Al6Ca4Ga5LaSr2 (Pmmn, No. 59)
functional: ML-r2SCAN meta-GGA
Young's modulus: 85 GPa

AsB2P (Cmmm, No. 65), oxygen incorporated on the phosphorus sublattice (O_P), in the growth limit that most favours this defect
functional: ML-r2SCAN with HSE06 band edges
remark: further charges may be stable
formation energy with Fermi level at valence band top (charge -1): 5.58 eV

MgN2ScTi4Zr2 (C2, No. 5)
functional: ML-r2SCAN meta-GGA
reflectance (650 nm): 52.6 %

CsTaO3 (cesium metatantalate) (Pa-3, No. 205)
functional: ML-DFT (PBEsol)
net magnetic moment: 0.000 μB/atom